{"compound": "GeO2", "space_group": "Pbcn", "system": "Cl on O's site", "method": "ML-hybrid DFT (HSE06)", "remark": "further charges may be stable", "acceptor ionization energy (-/0) [eV]": 4.2}
{"compound": "tetragonal In2AlSb3", "space_group": "I-4m2, no. 119", "system": "magnesium atom occupying an indium lattice site", "method": "ML-hybrid DFT (HSE06)", "remark": "further charges may be stable", "acceptor ionization energy (-/0) [eV]": 0.0}